None of the values below was calculated or measured; each is a machine-learned estimate of what the named method would yield. Some random noise has been added.

Estimated binding energy of the complex (isolated defects minus complex) for neutral defects for Sr on Hf's site next to interstitial Ta in HfZrO4 (Pc, an ordered alloy) (ML-HSE06): about 5.99 eV.
Within the ML-r²SCAN+rVV10 approximation, the work of adhesion (energy per area to part the interface into relaxed surfaces, leaving the impurity where the energy is lower) for the Al₃Sc(111)/C49-structured TiSi₂(111) stack with 0.69 ML of fluorine between the layers (remark: this method has passed no lab check, and failed one on pairs that react) takes the value 0.5 J m-2.
The table lists the ML-r²SCAN+rVV10 relaxed separation energy per unit area for Sb(0001) in contact with NiSi(011) across an interface containing 4.0 atoms/nm² of nitrogen (remark: this method has passed no lab check, and failed one on pairs that react) as 1.0 J m-2.
With exchange and correlation described by ML-HSE06, the E_b (neutral pair from neutral constituents, positive = bound) for P on Sc's site next to interstitial B in cubic Sc2O3 (Ia-3) is about 3.0 eV.
Based on ML-r2SCAN, the relaxed separation work for the Os(0001)/Pd₂Si(112̄1) stack with 13.2 atoms/nm² of fluorine between the layers (remark: not checked against measurements) is estimated at 0.11 J m-2.
The ML-r2SCAN prediction for the segregation energy (minimum dopant energy over interface sites minus its energy within the semiconductor) of an interface between NbPt₂ and Si(111) containing the selenium-on-Si substitution (remark: an idealized interface) is about -1.82 eV.
When the Pb/Si(001) heterointerface hosting the carbon interstitial (remark: an idealized interface) is treated with ML-r2SCAN, the interface segregation energy is -1.9 eV.
Q: What is the ML-r²SCAN+rVV10 separation energy per unit area (after relaxation, impurity kept on the side that minimizes the energy) for an overlayer of Zr(0001) on AlF₃(112̄0) with carbon at 9.6 atoms per nm² at the buried interface (remark: this method failed a lab check: a work of adhesion's change between two substrates)? A: 1.6 J m-2.
Entry for a vacancy with three Al on neighbouring lattice sites in diamond cubic Si with one nitrogen atom in an interstitial position attached (remark: all defects neutral): ML-HSE06 interstitial-to-cluster binding energy = 4.99 eV.
Density functional theory with ML-r2SCAN puts the relaxed interfacial work of separation for the AgMg(110)/MoB₂(101̄4) interface with oxygen impurities at 6.4e14 cm⁻² (remark: not checked against measurements) at 2.0 J m-2.
If you need the association energy (positive = bound) for neutral defects for F on S's site next to Hf on Mo's site in 2H-MoS2 (P63/mmc), ML-HSE06 gives about 1.7 eV.
Turning to a P vacancy defect paired with W on the In site in indium(III) phosphide, the ML-HSE06 E_b (energy released on pairing) for neutral defects amounts to -0.41 eV.
As for Mo₂N(001) coated with Cu(001), with 5.5 atoms of hydrogen per square nanometre at the boundary (remark: this method has passed no lab check, and failed one on pairs that react), the relaxed separation energy per unit area with ML-r²SCAN+rVV10 comes out at about 2.62 J m-2.
